# Predictions of a model fitted to DFT for possibly hypothetical materials (not simulated directly)

Q: What does ML-r²SCAN+rVV10 give for trigonal HgNb3Br3Cl4 (space group P3m1, #156)?
A: The average electron effective mass is 4 m_e.